Properties predicted by machine learning for possibly hypothetical materials

* YOF(0001) [R-3m] deposited on Cu(110) [Fm-3m], coincidence cell 4: ML-r2SCAN+rVV10 shortest distance across 2.15 Å